formula & symmetry & method & formation energy [eV per atom] \\
\hline
Al7Ti2Hf8C3N13 & P63mc, hexagonal & ML-r2SCAN meta-GGA & -1.53 \\